Values estimated by a neural network for possibly hypothetical materials (not simulated directly):

crystal, space group, functional, predicted band-gap energy [eV]
tetragonal IrLa2O5, "I4/m, tetragonal", ML-G0W0 with spin-orbit coupling, 1.24
tetragonal FrKLi12Na2O16Si4, "I4/m, tetragonal", ML-DFT-HSE06, 6.53